{"compound": "actinium indium aluminum oxide (Ac2InAlO6)", "space_group": "R-3", "method": "ML-r2SCAN meta-GGA", "vibrational free energy (100 K) [meV/atom]": 56.1}
{"compound": "Sc2Mn3Zn2Pd7 intermetallic", "space_group": "P6_3/mmc", "method": "ML-r2SCAN meta-GGA", "reflectance (650 nm) [%]": 54.2}
{"compound": "SnRh8", "space_group": "I4/mmm", "method": "ML-r2SCAN meta-GGA", "interband ε2 (0.75 eV)": 118}
{"compound": "HfPoS", "space_group": "C2/m", "method": "ML-r²SCAN+rVV10", "interband ε2 (0.5 eV)": 2.69}
{"compound": "A15 V3Rh", "method": "ML-r2SCAN meta-GGA", "vibrational free energy (600 K) [meV/atom]": -103}
{"compound": "Ba2Mg9Zn5Te13Se3", "space_group": "P2_1/c", "method": "ML-r²SCAN+rVV10 and r²SCAN", "total infrared intensity [km/mol]": 4462}
{"compound": "Y7TmFe2Rh14 intermetallic", "space_group": "Fd-3m", "method": "ML-r2SCAN meta-GGA", "interband ε2 (2 eV)": 25.4}
{"compound": "Ca3Sn9Al2", "space_group": "P6mm", "method": "ML-r2SCAN meta-GGA", "formation energy with spin-orbit coupling [eV/atom]": -0.26}
{"compound": "monoclinic HfO2(11-1) contacted by tetragonal HfSiS(001)", "method": "ML-r²SCAN+rVV10 with HSE06 band edges", "remark": "this method failed a lab check", "hole barrier [eV]": 3.44}
{"compound": "Fm-3m CaF2(110) on P213 ZrOS(110)", "method": "ML-r²SCAN+rVV10", "interface dipole [eV]": -2.11}
{"compound": "MgMnO2", "space_group": "I41/amd", "method": "ML-HSE06 hybrid DFT", "magnetisation [T]": 0.000}
{"compound": "Mg3GaNiAg intermetallic", "space_group": "Immm", "method": "ML-r2SCAN meta-GGA", "daylight through a 10 nm film [%]": 19.0}